formula & symmetry & method & Abbe value \\
\hline
SrTeS4 & I41/a & ML-r²SCAN shifted to the HSE06 gap & 5.8 \\
Gd$_{2}$NiO$_{4}$ & Cmce, #64 & ML-r²SCAN+U shifted to the HSE06 gap & 31 \\
Cd2HfTiO6 & R3 & ML-r²SCAN+U shifted to the HSE06 gap & 27 \\
Ag$_{2}$TaSbO$_{6}$ & P4/mmm, #123 & ML-r²SCAN shifted to the HSE06 gap & 23 \\
ordered K$_{0.5}$Li$_{0.5}$GdMo$_{2}$O$_{8}$ & C2/c, #15 & ML-r²SCAN shifted to the HSE06 gap & 27 \\
Na4CaH6 & Cmcm & ML-r²SCAN shifted to the HSE06 gap & 19 \\
Rb$_{2}$LiVO$_{4}$ & P1, #1 & ML-r²SCAN shifted to the HSE06 gap & 34 \\
Tl$_{2}$NiMnO$_{6}$ & P2$_{1}$/c, #14 & ML-r²SCAN+U shifted to the HSE06 gap & 8 \\
CaCr$_{2}$GeO$_{6}$ & C2/c, #15 & ML-r²SCAN shifted to the HSE06 gap & 36 \\
(NH$_{4}$)$_{2}$PO$_{2}$NH$_{2}$Se & P-1, #2 & ML-r²SCAN+rVV10 shifted to the HSE06 gap & 36 \\
LiPb3CuO6 & P21 & ML-r²SCAN shifted to the HSE06 gap & 7 \\
SrCa$_{2}$NiO$_{4}$ & Cmcm, #63 & ML-r²SCAN shifted to the HSE06 gap & 23 \\
Lu$_{2}$Ti$_{2}$O$_{7}$ & Fd-3m, #227 & ML-r²SCAN shifted to the HSE06 gap & 26 \\
TiNb$_{2}$MoO$_{10}$ & P2$_{1}$/m, #11 & ML-r²SCAN shifted to the HSE06 gap & 18 \\
SrTlFePb$_{2}$O$_{6}$ & P1, #1 & ML-r²SCAN shifted to the HSE06 gap & 10 \\
Ca$_{3}$SnMnO$_{6}$ & P2$_{1}$/c, #14 & ML-r²SCAN+U shifted to the HSE06 gap & 34 \\
Fr$_{2}$SrNb$_{2}$O$_{7}$ & I4/mmm, #139 & ML-r²SCAN shifted to the HSE06 gap & 25 \\
Ra$_{3}$NiO$_{4}$ & R-3c, #167 & ML-r²SCAN+U shifted to the HSE06 gap & 23 \\
Rb$_{2}$Tl$_{3}$Cl$_{5}$ & C2/m, #12 & ML-r²SCAN+rVV10 shifted to the HSE06 gap & 20 \\
BaCaCoF$_{7}$ & Pnma, #62 & ML-r²SCAN+U shifted to the HSE06 gap & 44 \\
Cu(HSO3)2 & P21/c & ML-r²SCAN shifted to the HSE06 gap & 36 \\
CdRb6Br8 & R-3 & ML-r²SCAN+rVV10 shifted to the HSE06 gap & 33 \\
C18H48As5 & R3 & ML-r²SCAN+rVV10 shifted to the HSE06 gap & 31 \\
Ge3Mo2H13C9O7 & P-1 & ML-r²SCAN+rVV10 shifted to the HSE06 gap & 16 \\
In$_{2}$FeF$_{6}$ & Cmce, #64 & ML-r²SCAN shifted to the HSE06 gap & 15 \\
NaTiF$_{5}$ & C2/c, #15 & ML-r²SCAN shifted to the HSE06 gap & 43 \\
Na2CaMnCl6 & R3, no. 146 & ML-r²SCAN+U+rVV10 shifted to the HSE06 gap & 44 \\
BaMn(PO$_{4}$)$_{2}$ & C2/m, #12 & ML-r²SCAN+U shifted to the HSE06 gap & 17 \\
Na$_{2}$CaAl$_{4}$Si$_{4}$O$_{16}$ & Iba2, #45 & ML-r²SCAN shifted to the HSE06 gap & 76 \\
KNpO$_{4}$ & P4/n, #85 & ML-r²SCAN shifted to the HSE06 gap+SOC & 13 \\
LiRa$_{2}$NpO$_{6}$ & C2/m, #12 & ML-r²SCAN shifted to the HSE06 gap+SOC & 19 \\
Fr2NaBiI6 & Fm-3m, no. 225 & ML-r²SCAN+rVV10 shifted to the HSE06 gap & 9 \\